Rough figures, taken from calculations and perturbed at random.

Next is B on C's site next to vanadium (V, which isn't a vacancy) on Si's site in 4H-SiC (P63mc), where approximate HSE06 puts the transition level below conduction band (-1/-2) at 0.12 eV.
Density functional theory with approximate HSE06 puts the transition level below conduction band (+5/+3) for fluorine substituting for oxygen complexed with carbon substituting for oxygen in c-In₂O₃ (remark: the host may rearrange around C_O–F_O(+5); C_O–F_O(+5) may not be converged) at 1.0 eV.
The partition energy (inside Ge less inside Si0.25Ge0.75) that approximate r2SCAN assigns to Ge on (001)-oriented Si₀.₂₅Ge₀.₇₅ with P occupying Ge or Si lattice sites at the interface (2D concentration of 1.59×10¹⁴ atoms per cm²) (remark: the alloy is an ordered stand-in) is 0.16 eV.
For a Ti₅Te₄(110) contact to triclinic HfZrO₄(001) [baddeleyite (001)] (remark: this method failed a lab check: a barrier's change between two metals on one substrate), the electron barrier expected from approximate r²SCAN+rVV10 with HSE06 band edges is 1.27 eV.
[approximate HSE06] The migration barrier (in all three dimensions) for interstitial indium diffusion in zinc blende ZnS (q=+1) is about 0.57 eV.
